Estimated by a model fitted to DFT

Calculations on W diffusing interstitially in wurtzite gallium(III) nitride (singly positive) with ML-estimated DFT-r2SCAN yield a migration barrier of 1.13 eV.
Calculations on interstitial Fe next to interstitial C in rutile titania with ML-predicted DFT-HSE06 (remark: shallow levels aren't counted) yield a transition level below conduction band (+3/+2) of 1.2 eV.
Calculations on Mo on the Al site next to Hf on the Al site in alpha-aluminium oxide with ML-predicted DFT-HSE06 yield a binding energy (positive if they attract) (Hf_Al(+1) + Mo_Al(+2) → Hf_Al–Mo_Al(+3)) of -0.73 eV.
Calculations on Si on the Hf site next to Cu on the Hf site in HfZrO<sub>4</sub> (hafnium zirconate) in #7 (alloy in an ordered configuration) with estimated DFT-HSE06 (remark: shallow levels aren't counted) yield a transition level above valence band (+2/+1) of 0.44 eV.
With surrogate DFT-HSE06, we obtain for Mg on the Ga site next to In on the Ga site in zinc-blende gallium(III) phosphide in #216 a binding energy (positive if they attract) (between neutral defects) of 0 eV.
Calculations on Si on the O site next to Cu on the Zn site in B4 zinc(II) oxide with ML-DFT-HSE06 yield a binding energy (positive if they attract) (Cu_Zn(0) + Si_O(0) → Cu_Zn–Si_O(0)) of 0.81 eV.
With surrogate DFT-r2SCAN, we obtain for the B–vacancy pair moving on the Ca sublattice in fluorite-type calcium difluoride (singly negative) a migration barrier of 1.49 eV.
With ML-predicted DFT-HSE06, we obtain for W diffusing interstitially in zinc-blende gallium(III) arsenide (net charge 0) a migration barrier of 1.38 eV.
Calculations on Ga diffusing interstitially in tetragonal zirconium oxide (triply positive) with ML-predicted DFT-r2SCAN yield a migration barrier of 1.99 eV.
With ML-predicted DFT-HSE06, we obtain for interstitial N next to B on the Hf site in baddeleyite-type hafnium dioxide a binding energy (positive if they attract) (between neutral defects) of 3.67 eV.
With surrogate DFT-HSE06, we obtain for Cr migration by the vacancy mechanism in SiC in F-43m (3C, on Si's site, paired with a vacancy of Si, charge -1) a migration barrier of 4.54 eV.
Calculations on interstitial Cu next to Zr on the Y site in cubic yttrium(III) oxide in #206 with ML-predicted DFT-HSE06 yield a binding energy (positive if they attract) (Fermi level at the conduction band's bottom) of 0.29 eV.
Calculations on Si on the Al site next to As on the N site in wurtzite aluminium nitride with surrogate DFT-HSE06 yield a binding energy (positive if they attract) (between neutral defects) of 0.48 eV.
With surrogate DFT-HSE06, we obtain for interstitial Co next to B on the Mg site in rock-salt magnesia (remark: shallow levels aren't counted) a transition level above valence band (+4/+3) of 0.92 eV.
With ML-DFT-HSE06, we obtain for interstitial Cr next to Nb on the Al site in rhombohedral perovskite lanthanum aluminum oxide (remark: shallow levels aren't counted) a transition level above valence band (+2/+1) of 3.76 eV.
Calculations on Ta diffusing interstitially in zinc-blende ZnS (doubly positive) with ML-predicted DFT-HSE06 yield a migration barrier of 1.42 eV.